Rough figures, taken from calculations and perturbed at random.

Here the impurity energy at the interface relative to the Si interior for sulfur substituted for germanium or silicon at the interface of Si0.5Ge0.5 grown on Si(110) (1.19×10¹⁴ per cm²) (remark: the alloy is an ordered stand-in) is given by approximate HSE06 as -0.08 eV.
Here the impurity energy at the interface relative to the Si interior for N in place of Ge or Si at the interface of Si on Si0.75Ge0.25(001) (1.66×10¹⁴ per cm²) (remark: another sort of site lies lower; the alloy is an ordered stand-in; a nearly equal site gives another shift) is given by approximate r2SCAN as about -0.10 eV.
Here the impurity energy at the interface relative to the Si interior for the O interstitial at the interface between Si0.75Ge0.25 and the Si(001) substrate (0.84×10¹⁴ per cm²) (remark: the alloy is an ordered stand-in; a nearly equal site gives another shift) is given by approximate r2SCAN as 0.0 eV.
With exchange and correlation described by approximate r2SCAN, the impurity energy at the interface relative to the Si interior for sulfur substituted for germanium or silicon at the interface of Si0.5Ge0.5 grown on Si(001) (0.84×10¹⁴ per cm²) (remark: the alloy is an ordered stand-in) is about -0.1 eV.
Property: segregation energy E_seg from the Si0.75Ge0.25 interior; system: Cl in an interfacial interstitial site of the Si-on-Si0.75Ge0.25(001) heterostructure (1.66×10¹⁴ per cm²) (remark: the alloy is an ordered stand-in); approximate r2SCAN value: about -0.14 eV.
